These calculated values have been blurred a little, so none is exact

approximate HSE06 predicts that the Ga_Sn-In_Sn pair in rutile SnO2 (space group P42/mnm) has a complex binding energy, Ga_Sn(-1) + In_Sn(-1) → Ga_Sn–In_Sn(-2) of -0.32 eV. approximate HSE06 gives the P_Si-N_i pair in 4H-SiC (space group P63mc) (remark: N_i can rearrange into a lower defect) a complex binding energy for total charge +2 of -0.11 eV. approximate HSE06 predicts that the C_O-F_i pair in baddeleyite-type HfO2 (remark: C_O–F_i can rearrange into a lower defect; F_i can rearrange into a lower defect) has a binding energy (attraction positive) for C_O(-2) + F_i(-1) → C_O–F_i(-3) of 0.07 eV. approximate HSE06 gives the 1NN complex of the F_O substitutional defect with substitutional Sr on the Hf site in HfZrO4 (space group Pc) (an ordered alloy) (remark: the host may rearrange around F_O–Sr_Hf(+2); the host may rearrange around Sr_Hf(+1)) a charge-conserving binding energy for F_O(+1) + Sr_Hf(+1) → F_O–Sr_Hf(+2) of 0.43 eV. approximate HSE06 gives a nearest-neighbor pair of a Ge_Al substitution and C at a N site in wurtzite AlN (space group P63mc) a binding energy (positive if they attract) (C_N(-1) + Ge_Al(-1) → C_N–Ge_Al(-2)) of 0.14 eV. approximate HSE06 gives the nearest-neighbour pair of F on the O sublattice and substitutional Ge on the Al site in α-Al2O3 a reaction energy gain for F_O(+1) + Ge_Al(+1) → F_O–Ge_Al(+2) of -0.65 eV. approximate HSE06 gives an interstitial O atom immediately neighbouring one Ta atom in place of a host Zr atom in monoclinic ZrO2 a binding energy (positive if they attract) (Ta_Zr(+1) + O_i(+1) → Ta_Zr–O_i(+2)) of -0.35 eV. approximate HSE06 predicts that a complex of a C atom occupying a Si site and a C atom occupying a Si site in diamond cubic Si (space group Fd-3m) has a neutral binding energy of -0.87 eV. approximate HSE06 predicts that Si on the Ga sublattice and a vacant Zn site side by side in crystalline InGaZnO4, with Ga and Zn ordered in rows has an equilibrium binding energy at mid-gap of 1.34 eV. approximate HSE06 predicts that a magnesium vacancy beside a sodium atom occupying a magnesium site in rock-salt MgO has a binding energy associated with Na_Mg(-1) + v_Mg(+1) → Na_Mg–v_Mg(0) of 0.81 eV. approximate HSE06 predicts that sulfur in place of one oxygen atom next to a tin atom occupying a silicon site in quartz (SiO2) (space group P3221) (remark: S_O–Sn_Si(+3) may not be converged; S_O(+2) may not be converged; the host may rearrange around S_O(+2)) has a pair binding energy at total charge +3 of 2.59 eV. approximate HSE06 gives one H atom in an interstitial position and the Al-on-Si substitution side by side in orthorhombic Si2N2O a E_B (neutral) of 5.64 eV. approximate HSE06 predicts that the Si_Al-V_Al pair in rhombohedral LaAlO3 (space group R-3c) has a defect-pair binding energy for Si_Al(+1) + v_Al(-3) → Si_Al–v_Al(-2) of 0.31 eV.